Surrogate-model predictions

[ML-r²SCAN+rVV10] cubic YB12(111) covered by hexagonal Zr3Al3C5(0001): ideal work of separation = 3.16 J/m^2
[ML-r²SCAN+rVV10] orthorhombic ZrSi(010) covered by C11b TaNi2(110): ideal work of separation = 3.81 J/m^2
[ML-r²SCAN+rVV10] Ir(001)/NbC(001) interface (remark: this method has passed no lab check, and failed one on pairs that react): ideal work of separation = 3.89 J/m^2
[ML-r²SCAN+rVV10] TiSi2(010) (Cmcm) covered by α-Co2Si(001): ideal work of separation = 4.49 J/m^2
[ML-r²SCAN+rVV10] tetragonal Ba2ZrO4(110) covered by D019 Ti3Al(10-10) (remark: this method failed a lab check: work of separation): ideal work of separation = 1.85 J/m^2
[ML-r²SCAN+rVV10] monoclinic Ir4Si5(10-1) covered by pyrochlore Bi2Ir2O7(111): ideal work of separation = 2.4 J/m^2
[ML-r²SCAN+rVV10] Fm-3m Pt(110) on Pm-3m ZrRh3(110): ideal work of separation = 5.96 J/m^2
[ML-r²SCAN+rVV10] P21/m NbSe3(001) on Fm-3m Cu(110): ideal work of separation = 1.66 J/m^2
[ML-r²SCAN+rVV10] Fm-3m Mg2Ge(110) on P4/nmm CaHCl(001): ideal work of separation = 0.23 J/m^2
[ML-r²SCAN+rVV10] zircon-type CaCrO4(110) covered by cubic LaMg2(111) (remark: this method failed a lab check: work of separation): ideal work of separation = 3.26 J/m^2
[ML-r²SCAN+rVV10] Im-3m Mo(100) on I4/mmm SrO2(001) (remark: this method failed a lab check: work of separation): ideal work of separation = 4.95 J/m^2
[ML-r²SCAN+rVV10] orthorhombic InGaN2(010) [wurtzite (10-10)] covered by stannite-type Ag2ZnSnS4(001): ideal work of separation = 1.03 J/m^2
[ML-r²SCAN+rVV10] cubic CoSi2(111) covered by cubic La(111): ideal work of separation = 3.76 J/m^2
[ML-r²SCAN+rVV10] cubic BaO(100) covered by C49 HfGe2(010) (remark: this method failed a lab check: work of separation): ideal work of separation = 1.9 J/m^2
[ML-r²SCAN+rVV10] orthorhombic PdGe(011) covered by fcc Cu(100): ideal work of separation = 2.38 J/m^2
[ML-r²SCAN+rVV10] hexagonal PrBr3(11-20) covered by rhombohedral Ti2O3(11-20) (remark: this method failed a lab check: work of separation): ideal work of separation = 0.51 J/m^2